Neural-network predictions for possibly hypothetical materials (not calculations).

crystal  symmetry  method  result
Eu1 Mg4 Ni15  R3c  ML-r²SCAN  plasma frequency 2.8 eV
Bi2 Se3 Sn3  Pm-3m  ML-r2SCAN+rVV10  plasma frequency 3.2 eV
LaHf4Ge  F-43m  ML-r²SCAN  plasma frequency 2.2 eV
Ag1 B2 O2 Ta4  R3m  ML-r2SCAN+rVV10, from the Fermi surface  mean plasma frequency 3.7 eV
Ge1 Pt4 Sr2 Zn3  P-4m2  ML-r²SCAN  plasma frequency 4.1 eV
Mn1 Ni1 S4 V1  Imma  ML-r²SCAN  plasma energy in r2SCAN 1.9 eV
Cu5 Mg1 Zn2  Immm  ML-r²SCAN  plasma frequency 7.6 eV
H7 Ta1 Yb1  P21/m  ML-r²SCAN  plasma frequency 0.5 eV
Hf3 Mg30 Sr2 Y1  Pmmm  ML-r²SCAN  plasma frequency 2.7 eV
As1 Cu2 P1 Sr2  P-6m2  ML-r²SCAN  plasma frequency 0.8 eV
Ga12 La3 Ni1 Pt4 Sr2  I4/mmm  ML-r²SCAN  plasma frequency 3.5 eV
Rh3 Si2 W1  P4/mmm  ML-r²SCAN  plasma frequency 5.3 eV
Ga1 Pd1 Rh1 Zr1  I-4m2  ML-r²SCAN  plasma frequency 2.0 eV
Al4 Ba5 Ga4 Pt6  Pmmn  ML-r2SCAN, from the Fermi surface  mean plasma frequency 2.7 eV
Cu1 Fe1 Zn4  Cmmm  ML-r²SCAN  plasma frequency 5.3 eV
Ba3 Pd4 Pt2  C2/m  ML-r²SCAN  plasma frequency 2.2 eV
Mg3Ta2BeIn7Ni3  I4/mcm  ML-r²SCAN  plasma frequency 2.9 eV
LiLaRh2As2  P-42m  ML-r²SCAN  plasma frequency 3.7 eV
Fe1 Ni5 Pt6  Cmmm  ML-r²SCAN  plasma frequency 6.0 eV
Fe3 Ga2 Pt1  P63/mmc  ML-r²SCAN  plasma frequency 4.5 eV
Ba1 Pt1 Sr4  F-43m  ML-r²SCAN  plasma frequency 1.5 eV
Al5 Au2 Si2 U1 Zn1  I4/mmm  ML-r²SCAN  plasma frequency 3.2 eV
Mn1 P2 U1  I4/mmm  ML-r²SCAN  plasma frequency 2.4 eV
Al1 Si1 Y2  P21/m  ML-r²SCAN  plasma frequency 3.0 eV
Pd2 Ti3 Y1  P4mm  ML-r²SCAN  plasma frequency 3.5 eV
Ag18 Li12 Na2 Se5 Tl3  R-3m  ML-r2SCAN+rVV10  plasma frequency 3.1 eV
B4 Ba2 Pt5  P-62m  ML-r²SCAN  plasma frequency 3.3 eV
Pt2 Y1  Cmcm  ML-r²SCAN  plasma frequency 4.0 eV
SrPb3  Pm-3m  ML-r²SCAN  plasma frequency 4.7 eV
Tl2Ag2PuSe4  C2/m  ML-r2SCAN+rVV10  plasma frequency 1.0 eV
Cr5 Sb2 Sn1  I4/mcm  ML-r²SCAN  plasma frequency 2.3 eV
Au3 Mn12 Nb6 Sb2 Sn1  Pm-3  ML-r²SCAN  plasma frequency 2.0 eV